Estimates for ideal, clean interfaces

{"formula": "K (110)/NaCl (110) (rock salt type) interface", "xc": "ML-r2SCAN+rVV10", "remark": "this method failed a lab check: a work of adhesion's change between two substrates", "work of separation [J/m²]": 0.4}
{"formula": "ZnGa2Te4 (100) with a Mo2N (001) overlayer", "xc": "ML-r2SCAN+rVV10", "remark": "this method failed a lab check: work of separation", "work of separation [J/m²]": 1.6}